Rough figures, taken from calculations and perturbed at random

Task: estimate the approximate HSE06 result for one H atom in an interstitial position paired with the N_O substitutional defect at nearest-neighbour distance in monoclinic HfO2 (remark: the host may rearrange around N_O–H_i(+5); N_O–H_i(+5) may not be converged).
Answer: association energy for N_O(+4) + H_i(+1) → N_O–H_i(+5) -0.79 eV

Q: What does approximate HSE06 give for Pt on the Si sublattice and the Sb-on-Si substitution side by side in silicon?
A: The binding energy, neutral complex from neutral partners is 1.25 eV.